Estimates, from a fitted model

# ML-estimated atomic volume Ω [Å³]; ML-estimated Debye temperature θ_D [K]
Pd₁₅Si₄ is 14.29 278
Li0.2Zn0.33Si1.67Ga0.8P3 is 19.64 450
CaSn(GeO₃)₃ (P6̄c2, No. 188) is 13.63 439
CaSr₂Sn₂O₇ is 13.63 498
CsNbF₀.₆Cl₅.₄ is 29.2 144
K4Ru2Cl10O is 25.6 183
BiH6Si5NBr4 is 21.3 172
NaNb₀.₀₅Ru₀.₉₅O₂ is 10.90 424
NbIrNi is 14.15 383
Mg₃H₁₄Se₃N₂O₁₆ is 9.89 392
Na₂Ni(GeSe₃)₂ is 25.0 182
NaMgAsO3F3 (P21/c) is 12.13 448
AgRhGeS₄ is 18.86 269
CsNa2Si17 is 20.3 467
HfNi₂Pb is 15.66 216
LiIrO is 10.82 354
Mo₂P₃Pb₂IO₁₅ is 14.70 298
CsFeO₂ is 18.61 283
CoCl3 is 21.5 228
AsH₉PtC₃Cl₂ is 12.38 198
NdTiTaBi₂O₉ is 13.35 362
Cs₂Ta₆BaPd₁₈ is 17.62 229
Zn2HgB2O6 is 11.77 320
CaSn(PO₄)₂ (C2/m, No. 12) is 12.52 485